Surrogate-model predictions

{"formula": "HgF2(111) grown on BiOBr(001)", "xc": "ML-r²SCAN+rVV10", "work of separation [J/m2]": 0.29}
{"formula": "I4/m Hf5Te4(110) on I4/mcm CuAl2(101)", "xc": "ML-r²SCAN+rVV10", "work of separation [J/m2]": 1.22}
{"formula": "Al(110) grown on Nb3S4(10-10)", "xc": "ML-r²SCAN+rVV10", "work of separation [J/m2]": 1.6}
{"formula": "PrH2(110) grown on TmMg(100)", "xc": "ML-r²SCAN+rVV10", "work of separation [J/m2]": 1.76}
{"formula": "LiZn(100) grown on TiN(100)", "xc": "ML-r²SCAN+rVV10", "work of separation [J/m2]": 2.03}
{"formula": "LaCuO3(11-20) grown on BaPd(010)", "xc": "ML-r²SCAN+rVV10", "work of separation [J/m2]": 2.12}
{"formula": "V2B3(010) grown on ScNiSb(110)", "xc": "ML-r²SCAN+rVV10", "remark": "this method failed a lab check: work of separation", "work of separation [J/m2]": 3.07}
{"formula": "R-3c Ni3C(01-12) on I4/mmm In(110)", "xc": "ML-r²SCAN+rVV10", "work of separation [J/m2]": 2.98}
{"formula": "Pnma Cd2GeAs4(001) on Fm-3m Cs2SnCl6(100)", "xc": "ML-r²SCAN+rVV10", "work of separation [J/m2]": 0.19}
{"formula": "TiAl(101) grown on monoclinic MoO2(010)", "xc": "ML-r²SCAN+rVV10", "work of separation [J/m2]": 3.42}
{"formula": "TaAs(103) grown on Ti(10-10)", "xc": "ML-r²SCAN+rVV10", "work of separation [J/m2]": 3.69}
{"formula": "Nb(100) grown on Pd3B(001)", "xc": "ML-r²SCAN+rVV10", "work of separation [J/m2]": 4.07}